Estimates, from a fitted model

# ML-estimated Debye temperature Θ_D [kelvins]; ML-estimated formation enthalpy [eV/atom]; ML-estimated thermal conductivity [W/(cm K)]; ML-estimated bulk modulus K [gigapascals]; ML-estimated highest Γ-point phonon frequency [cm⁻¹]
TaCo = 334, -0.23, 0.210, 240, 269
Ce3Ag3Sb4As2 = 234, -0.82, 0.054, 71, 183
Fm-3m ZrMo2In = 328, -0.18, 0.190, 160, 246
NbGe2Au = 294, -0.27, 0.142, 150, 256
strontium cadmium arsenide SrCd4As12 = 217, -0.21, 0.0090, 44, 263
Na2V2Sb2O = 228, -0.93, 0.0252, 49, 513
rhodium fluoride RhF2 = 310, -1.64, 0.152, 120, 472
Sc0.46Nb0.54Co2 = 411, -0.27, 0.163, 190, 348
La-Mg-Pb compound La2Mg2Pb = 209, -0.48, 0.0451, 41, 208
Re-Mo compound Re0.72Mo0.28 = 357, 0.03, 0.209, 330, 209
Lu-Co-Re compound LuCo10Re2 = 383, -0.07, 0.114, 210, 315
Sc-Ni-Cu compound ScNiCu4 = 360, -0.24, 0.53, 140, 323
samarium bismuth hafnium oxide Sm1.9Bi0.1Hf2O7 = 450, -3.77, 0.0176, 180, 772
tungsten ruthenium indium silicide WRu0.95In0.05Si = 386, -0.38, 0.088, 260, 436
bismuth chromium telluride Bi1.88Cr0.12Te3 = 156, -0.18, 0.0120, 34, 148
BaAsSr = 195, -1.05, 0.0118, 34, 160
H6Pt4Fe = 252, 0.02, 0.190, 160, 1185
Nb-Ti compound Nb0.9Ti0.1 = 262, -0.04, 0.227, 160, 228
I4/mmm SmGe2Au2 = 218, -0.54, 0.210, 100, 239
lutetium copper germanide LuCu4Ge = 304, -0.34, 0.229, 120, 262
MnSn = 295, -0.09, 0.085, 62, 220
Yb-Al-Pt compound YbAlPt2 = 211, -1.11, 0.271, 150, 271
iron niobium cobalt antimonide Fe0.048Nb0.752CoSb = 359, -0.34, 0.0473, 140, 292
Pr3Co4Sb2N3O7 = 334, -1.74, 0.0254, 100, 735
Cs3NbFe6As8 = 230, -0.42, 0.0224, 38, 327
As0.95Fe2I0.05 = 297, -0.13, 0.0494, 140, 298
potassium phosphide KP2 = 244, -0.47, 0.0159, 18, 559
Er5AgAs3 = 244, -1.20, 0.0473, 80, 209
lutetium osmium silicide LuOs3Si2 = 323, -0.54, 0.099, 240, 440
titanium cobalt silicide Ti2Co3Si = 518, -0.59, 0.148, 200, 420
CeCd0.665Mn0.035Sb2 = 200, -0.82, 0.0142, 64, 177
FeTe2Pt2 = 182, -0.27, 0.094, 71, 228